Within ML-r²SCAN, La2Rh4Ge3Zn in P-4m2, No. 115 is found to have an electronic density of states N(E_F) with SO coupling of 0.641 per eV per atom.
Within ML-r²SCAN, Sc3NiIn2 in P4_2/mnm, No. 136 is found to have an electronic density of states N(E_F) with SO coupling of 0.590 per eV per atom.